Machine-learning estimates, not calculations

- Cr (110) on top of RuSb$_2$ (010): ML-estimated r²SCAN+rVV10 (remark: this method failed a lab check: work of separation) work of interfacial separation 2.57 J m⁻²
- TaSb$_2$ (10$\bar{1}$) on top of Ge$_2$Sb$_2$Te$_5$ (0001): ML-estimated r²SCAN+rVV10 (remark: this method failed a lab check: work of separation) work of interfacial separation 0.33 J m⁻²
- RuO$_2$ (100) on top of Cu (100): ML-estimated r²SCAN+rVV10 work of interfacial separation 2.01 J m⁻²
- Y$_2$BiO$_2$ (103) on top of Au (100): ML-estimated r²SCAN+rVV10 work of interfacial separation 1.58 J m⁻²